A fitted model's guesses for possibly hypothetical materials:

* Al₃FeMg₂S₈ (R3̄m, no. 166): ML-r2SCAN (remark: without LO-TO splitting) ω_max(Γ) 421 cm-1
* Ge₃O₁₂W₂ (C2/c, no. 15): ML-r2SCAN (remark: without LO-TO splitting) ω_max(Γ) 1014 cm-1
* CdHo₂S₄ spinel: ML-r²SCAN+rVV10 (remark: without LO-TO splitting) ω_max(Γ) 338 cm-1
* Eu₂Te₄Ti (R32, no. 155): ML-r²SCAN+rVV10 (remark: without LO-TO splitting) ω_max(Γ) 206 cm-1
* Ga₃Pt (P4̄m2, no. 115): ML-r2SCAN (remark: without LO-TO splitting) ω_max(Γ) 224 cm-1
* LaMg₂NbO₆ (R3̄, no. 148): ML-r2SCAN (remark: without LO-TO splitting) ω_max(Γ) 763 cm-1
* CrMg₂O₅ (C2/m, no. 12): ML-r2SCAN (remark: without LO-TO splitting) ω_max(Γ) 1025 cm-1
* Br₁₆I₈K₈Se₃Te (P1, no. 1): ML-HSEsol (remark: without LO-TO splitting) ω_max(Γ) 238 cm-1
* Al₂LiN₄Ta (Pc, no. 7): ML-r2SCAN (remark: without LO-TO splitting) ω_max(Γ) 867 cm-1
* Rb6MgS4 (P63mc): ML-r2SCAN (remark: without LO-TO splitting) ω_max(Γ) 309 cm-1
* FeMn₂O₅V (P4/mmm, no. 123): ML-r²SCAN+U (remark: without LO-TO splitting) ω_max(Γ) 670 cm-1
* AgNi2WS4 (P-42m): ML-r²SCANh (remark: without LO-TO splitting) ω_max(Γ) 440 cm-1
* Bi2(SO4)3 (C2/c): ML-HSE06 (remark: without LO-TO splitting) ω_max(Γ) 1267 cm-1
* C₂Hg₉O₄Sc₄Sr₆Ta₂₂ (R3̄, no. 148): ML-r2SCAN (remark: without LO-TO splitting) ω_max(Γ) 603 cm-1
* AgAu₂PdTe₂ (Pmm2, no. 25): ML-r2SCAN (remark: without LO-TO splitting) ω_max(Γ) 174 cm-1
* Li4IrO4 (I4/m): ML-r2SCAN (remark: without LO-TO splitting) ω_max(Γ) 740 cm-1
* O₄SeSiTl₂ (Pbcm, no. 57): ML-r2SCAN (remark: without LO-TO splitting) ω_max(Γ) 1030 cm-1
* Au₆Cu₈Ir₃O₁₁ (Pm, no. 6): ML-r2SCAN (remark: without LO-TO splitting) ω_max(Γ) 714 cm-1
* K₃Li₃Lu₄Te₉ (Cm, no. 8): ML-HSE06 (remark: without LO-TO splitting) ω_max(Γ) 307 cm-1
* Cs₂Ni(SO₄)₂·6H₂O (P2₁/c, no. 14): ML-r²SCAN+U (remark: without LO-TO splitting) ω_max(Γ) 3576 cm-1
* Cu2AcGeTe4 (I-42m): ML-r²SCAN+rVV10 (remark: without LO-TO splitting) ω_max(Γ) 191 cm-1
* BaF₇Nb (Pa3̄, no. 205): ML-r2SCAN (remark: without LO-TO splitting) ω_max(Γ) 637 cm-1
* CaCo₄Ga₈ (I4/mmm, no. 139): ML-r2SCAN (remark: without LO-TO splitting) ω_max(Γ) 268 cm-1
* IrO₆Pb₂Sn (R3m, no. 160): ML-HSE06 (remark: without LO-TO splitting) ω_max(Γ) 740 cm-1